Machine-learning estimates, not calculations

Q: What does ML-estimated r²SCAN+rVV10 give for a TiTc(100)/Hf(10$\bar{1}$1) junction?
A: The work of separation is 5.77 J/m².

Q: What does ML-estimated r²SCAN+rVV10 give for Fm-3m Pd(100) on F-43m ZnSe(100) (remark: this method failed a lab check: work of separation)?
A: The work of separation is 2.18 J/m².

Task: estimate the ML-estimated r²SCAN+rVV10 result for a CoGe(110)/ZrB$_2$(11$\bar{2}$0) junction.
Answer: work of separation 4.25 J/m²

Task: estimate the ML-estimated r²SCAN+rVV10 result for Au(111) on SiO2(001) (α-cristobalite structure) (remark: this method failed a lab check: a work of adhesion's change between two substrates).
Answer: work of separation 0.98 J/m²

Q: What does ML-estimated r²SCAN+rVV10 give for a Pb(111)/PbS(100) junction (remark: this method failed a lab check: work of separation)?
A: The work of separation is 0.58 J/m².

Task: estimate the ML-estimated r²SCAN+rVV10 result for an YAg(100)/NdSe(100) junction.
Answer: work of separation 1.36 J/m²

Q: What does ML-estimated r²SCAN+rVV10 give for R-3m Y2C(10-14) on R-3m AgScO2(01-12) (remark: this method failed a lab check: work of separation)?
A: The work of separation is 2.02 J/m².

Task: estimate the ML-estimated r²SCAN+rVV10 result for a Ca$_3$WO$_6$(10$\bar{1}$)/TlBr(110) junction.
Answer: work of separation 1.01 J/m²

Q: What does ML-estimated r²SCAN+rVV10 give for a VTc(100)/SrGa$_4$(103) junction?
A: The work of separation is 3.49 J/m².

Task: estimate the ML-estimated r²SCAN+rVV10 result for P63/mmc PtSn(10-10) on Pm-3m CoAl(110).
Answer: work of separation 2.57 J/m²

Task: estimate the ML-estimated r²SCAN+rVV10 result for a TiB(101)/Cs$_2$SnCl$_6$(111) junction (remark: this method failed a lab check: work of separation).
Answer: work of separation 2.32 J/m²

Task: estimate the ML-estimated r²SCAN+rVV10 result for a MoP(0001)/Sn(100) junction.
Answer: work of separation 4.01 J/m²

Task: estimate the ML-estimated r²SCAN+rVV10 result for a Zr(0001)/LaZn$_5$(0001) junction.
Answer: work of separation 3.81 J/m²

Task: estimate the ML-estimated r²SCAN+rVV10 result for a Pb(100)/IrO$_2$(110) junction.
Answer: work of separation 1.8 J/m²

Q: What does ML-estimated r²SCAN+rVV10 give for a Rh(100)/MgCl$_2$(0001) junction (remark: this method failed a lab check: work of separation)?
A: The work of separation is 0.32 J/m².

Q: What does ML-estimated r²SCAN+rVV10 give for Al(001) in contact with calcite-structured MgCO$_3$(10$\bar{1}$4) (remark: this method failed a lab check: a work of adhesion's change between two substrates)?
A: The work of separation is 0.34 J/m².

Task: estimate the ML-estimated r²SCAN+rVV10 result for a Zr$_2$Si(101)/BPO$_4$(100) junction (remark: this method failed a lab check: work of separation).
Answer: work of separation 0.89 J/m²

Task: estimate the ML-estimated r²SCAN+rVV10 result for a LaPb$_3$(111)/InSe(0001) (P$\bar{6}$m2) junction (remark: this method failed a lab check: work of separation).
Answer: work of separation 0.45 J/m²

Task: estimate the ML-estimated r²SCAN+rVV10 result for Pnma CoB(001) on P-3m1 Ti2O(01-11).
Answer: work of separation 4.27 J/m²

Q: What does ML-estimated r²SCAN+rVV10 give for a Zr$_5$Te$_4$(100)/CoGa(110) junction?
A: The work of separation is 1.02 J/m².

Q: What does ML-estimated r²SCAN+rVV10 give for a ZrH$_2$(101)/Pd$_3$Sn(100) junction?
A: The work of separation is 3.19 J/m².

Task: estimate the ML-estimated r²SCAN+rVV10 result for Pd(111) in contact with Al-terminated aluminium diboride-structured AlB$_2$(0001) (remark: this method has passed no lab check, and failed one on pairs that react).
Answer: work of separation 4.88 J/m²

Task: estimate the ML-estimated r²SCAN+rVV10 result for a trigonal SiO$_2$(10$\bar{1}$0)/Zn$_2$PN$_3$(100) junction.
Answer: work of separation 2.33 J/m²

Q: What does ML-estimated r²SCAN+rVV10 give for a Cu$_2$CdSnTe$_4$(101)/ZrS$_2$(0001) junction?
A: The work of separation is 0.25 J/m².